Predictions of a model fitted to DFT for real and hypothetical materials (not calculations).

Crystal; Space group; System; Method; Remark; Result
amorphous Si49Ca45Y6 oxynitride with 13% N; -; -; ML-r2SCAN meta-GGA; a learned potential made the glass; total dielectric constant (electronic + ionic) 10
GaAs0.9375P0.0625/In0.1875Al0.5625Ga0.25As on Zn0.625Cd0.375Se(001); -; -; ML-HSE06+SOC; this method failed a lab check; electron barrier from the first layer into the second layer 0.4 eV
Ba3ZnPu2O9; P-3m1; neutral O vacancy, O-rich; ML-r2SCAN meta-GGA; -; formation energy 3.8 eV
triclinic Os11IrSi12(20-1) surface; P1; -; ML-r2SCAN meta-GGA; -; surface energy σ 2.2 J/m²
PdGe/diamond(111) Schottky junction; -; -; ML-r2SCAN meta-GGA; -; interfacial energy per unit area (γ_int) 3.8 J/m²
Ta2SnSe6; P1; (10-2) surface; ML-r2SCAN+rVV10; -; workfunction 5.2 eV
monoclinic TeO(MoO4); C2/c; -; ML-r2SCAN meta-GGA; -; m_h* 1.2 m_0
amorphous Sn68Ga23In9 oxide; -; -; ML-r2SCAN+rVV10; a learned potential made the glass; density ρ 6.4 g cm⁻³
interface of AlP0.875As0.125 with AlP0.4375As0.5625, (001) orientation, at the in-plane lattice constant of Ge; -; -; ML-HSE06+SOC; this method failed a lab check; hole barrier from the first layer into the second layer -0.1 eV
hexagonal zirconium ruthenium phosphide(11-21) surface; P-62m; -; ML-RPBE; -; adsorption energy of CO calculated with the RPBE functional -1.9 eV
amorphous Si93Al7 oxynitride with 5% N; -; -; ML-r2SCAN+rVV10; a learned potential made the glass; formation energy -2.9 eV/atom
interface of Ga0.4375In0.5625P with In0.625Ga0.375As0.5P0.5, (001) orientation, at the in-plane lattice constant of GaAs; -; -; ML-HSE06+SOC; this method failed a lab check; hole barrier from the first layer into the second layer -0.4 eV
CuPd(110)/B2O3(01−11) (trigonal boria structure); -; -; ML-r2SCAN+rVV10 with HSE06 band edges; -; Schottky barrier height for electrons 3.5 eV
monoclinic Co7As; P21/m; -; ML-r2SCAN meta-GGA; -; incompressibility 179 GPa
V3Ir/CdTe(001) Schottky junction; -; -; ML-r2SCAN meta-GGA; -; interfacial energy per unit area (γ_int) 1.6 J/m²
TiN(100)/ZrS3 monolayer junction; -; -; ML-r2SCAN+rVV10 with HSE06 band edges; this method failed a lab check; Schottky barrier height for electrons 0.2 eV
cubic NaLuPt6Ag2B2(331) surface; F-43m; -; ML-r2SCAN meta-GGA; -; workfunction 4.3 eV
VCrTeO6; P42nm; -; ML-r2SCAN meta-GGA; -; incompressibility 219 GPa
hexagonal chromium disilicide; P6222; migration of the Si interstitial, path: the easiest; ML-HSE06 on a learned potential's paths; -; migration barrier 0.8 eV
Ta2V3Si; P63/mmc; -; ML-DFT (PBEsol); -; estimated bandgap energy 0.0 eV
rhombohedral ZnSnF6(11-20)/hexagonal MoSe2(0001), lattice match 2; -; -; ML-r2SCAN+rVV10 with HSE06 band edges; -; hole barrier from the film into the substrate -5.8 eV
orthorhombic Sr2In7GaAu7; Imma; -; ML-r2SCAN meta-GGA; -; formation energy from the elements -0.5 eV/atom
monoclinic HgCd2S3; Cc; -; ML-r2SCAN+rVV10; -; m_h* 0.9 m_0
Ti(10-11)/antimonene monolayer junction; -; -; ML-r2SCAN+rVV10 with HSE06 band edges; this method failed a lab check; Schottky barrier height for electrons 1.0 eV
trigonal Na3Ag15IBr17; P31m; -; ML-DD-RSH-CAM with spin-orbit coupling; -; estimated bandgap energy 3.5 eV
Zr(0001)/α-In2Se3 monolayer (tetrahedral In down) junction; -; -; ML-r2SCAN+rVV10; -; work of adhesion W_adh for rigid separation 5.8 J/m²
a-C52H48 (density 1.738 g/cm³); -; -; ML-r2SCAN+rVV10; a learned potential made the glass; modulus of elasticity 96 GPa
monoclinic (AuI)(I2); P21/c; -; ML-HSE06 hybrid DFT; -; estimated bandgap energy 1.1 eV
tetragonal Pd12PtIn3; P4/mmm; -; ML-r2SCAN meta-GGA; -; incompressibility 171 GPa
a-Si0.38Ca0.35B0.27O0.992N0.349; -; -; ML-r2SCAN+rVV10; a learned potential made the glass; formation energy -2.5 eV/atom
monoclinic Cu2CdGeSe2S2; C2; Zr replacing Cu; ML-HSE06 hybrid DFT; further charges may be stable; (0/+) thermodynamic transition level above the valence band edge 1.2 eV
orthorhombic BaIn6Po3As2S10; Pna21; migration of the As vacancy, ion charge: 2, path: the easiest; ML-HSE06 on a learned potential's paths; -; migration barrier 1.3 eV